CrWSiO8 (#20)
functional: ML-DFT-r2SCAN
high-frequency dielectric constant ε_∞ (r2SCAN): 3.8

a-Si0.58Zn0.21W0.16Na0.05O1.875
functional: ML-r2SCAN with HSE06's shift
remark: a learned potential made the glass; this method failed a lab check
estimated band gap energy by the Tauc method: 4.7 eV

SiGe (Ge content 31.25%)–SiGe (Ge content 78.125%) heterointerface, strained to Si0.65625Ge0.34375 (110)
functional: ML-HSE06+SOC
remark: this method failed a lab check
conduction band discontinuity ΔE_c (positive if higher in Si0.21875Ge0.78125): 0.2 eV

NbPt2 (#227)
functional: ML-DFT-r2SCAN
estimated E_g: 0.0 eV

Y2MoTe3O12 (#62), paired Mo-on-Te and Te-on-Mo antisites, charge: 0
functional: ML-r2SCAN+rVV10
close anti-site pair energy: 1.3 eV

Cs2Cd3Te4 (#159)
functional: ML-HSE06 with spin-orbit coupling
estimated E_g: 1.7 eV

amorphous Si60Ca23B17 oxide
functional: ML-r2SCAN+rVV10
remark: a learned potential made the glass
formation energy: -3.0 eV/atom

Lu3InN4 (#13), Lu vacancy (V_Lu) diffusion, ion charge: 3, path: the easiest
functional: ML-r2SCAN on a learned potential's paths
migration energy ΔE_m: 2.8 eV

Y3Ag2Sn4 (C2/m)
functional: ML-DFT-PBEsol
enthalpy of formation: -0.6 eV/atom

Hg-doped Al at 750 K
functional: ML-DFT-r2SCAN
GB segregation free energy: -0.4 eV

La3Mo4O16F (P-1), F vacancy
functional: ML-r2SCAN with HSE06 band edges
remark: further charges may be stable
(+/0) charge transition level above the VBM: 4.2 eV

a-Ti0.39Ba0.25Ta0.2Nb0.16O1.93
functional: ML-r2SCAN+rVV10
remark: a learned potential made the glass
formation energy: -3.2 eV/atom

MnInF6(1-10) slab (#2), from the bulk band edges
functional: ML-DFT-r2SCAN
IP: 8.1 eV

SiO2(110) (rutile structure) covered by Cu3Au(111)
functional: ML-r2SCAN+rVV10 with HSE06 band edges
electron Schottky barrier: 3.4 eV

Ba3Sr15Ca2Ir5 (Cmcm), (010) surface
functional: ML-r2SCAN+rVV10
surface formation energy: 0.4 J/m²

amorphous La55As45 oxynitride with 18% N
functional: an ML model of a learned potential
ρ_mass: 5.4 g/cm3